{"formula": "amorphous Y49Ti30Hf21 oxide", "xc": "ML-r²SCAN with HSE06's shift", "remark": "a learned potential made the glass; this method failed a lab check", "estimated Tauc bandgap Eg [eV]": 4.49}